Surrogate-model predictions

With ML-predicted HSE06, we obtain for the P_O substitutional defect and substitutional Ta on the Hf site on neighbouring sites in HfZrO4 [Pc] (an ordered alloy) (remark: shallow levels aren't counted) a transition level above valence band (+2/0) of 2.4 eV.
With ML-predicted r2SCAN, we obtain for interstitial C in the +2 charge state in HfO2 [Pca21] (polar orthorhombic) a migration barrier of 1.06 eV.
Calculations on tellurium at a germanium site next to a germanium vacancy in diamond-cubic Ge [Fd-3m] with ML-estimated HSE06 yield a binding energy (positive if they attract) (Fermi level at mid-gap) of 2.21 eV.
Calculations on Zr on Al's site next to interstitial Li in zinc-blende AlAs [F-43m] with estimated HSE06 yield a binding energy of the pair in charge state +1 of 0.2 eV.